Estimates for ideal, clean interfaces

formula & theory & remark & work of separation [J/m²] \\
\hline
trigonal Ag$_2$F(01$\bar{1}$1) on rhombohedral Ti$_8$C$_5$(01$\bar{1}$2) & ML-r2SCAN+rVV10 & - & 2.66 \\
tetragonal TiSb$_2$(110) on hexagonal Zr$_2$N$_2$S(0001) & ML-r2SCAN+rVV10 & this method failed a lab check: work of separation & 0.96 \\
cubic Mo(100) on rhombohedral Ti$_8$C$_5$(01$\bar{1}$2) & ML-r2SCAN+rVV10 & - & 5.58 \\
hexagonal K$_3$Bi(10$\bar{1}$0) on hexagonal GdInO$_3$(11$\bar{2}$0) & ML-r2SCAN+rVV10 & - & 0.58 \\
tetragonal MnAl(001) on hexagonal GaN(10$\bar{1}$0) & ML-r2SCAN+rVV10 & this method failed a lab check: work of separation & 2.52 \\
hexagonal YB$_2$(11$\bar{2}$0) on cubic ZnGa$_2$O$_4$(100) & ML-r2SCAN+rVV10 & this method failed a lab check: work of separation & 3.47 \\
cubic Rh(100) on rhombohedral GeTe(11$\bar{2}$0) & ML-r2SCAN+rVV10 & this method failed a lab check: work of separation & 3.09 \\
trigonal Ti$_2$O(10$\bar{1}$0) on tetragonal Fe$_2$B(211) & ML-r2SCAN+rVV10 & - & 5.05 \\
Cu(111)/LiYF$_4$(112) interface & ML-r2SCAN+rVV10 & this method failed a lab check: a work of adhesion's change between two substrates & 0.44 \\
cubic V(110) on monoclinic NbSb$_2$(20$\bar{1}$) & ML-r2SCAN+rVV10 & - & 3.18 \\
Pm-3m YAg(110) on P-62m TaN(10-10) & ML-r2SCAN+rVV10 & - & 4.06 \\
cubic Pd$_3$Sn(111) on hexagonal ZrB$_2$(0001) & ML-r2SCAN+rVV10 & - & 4.25 \\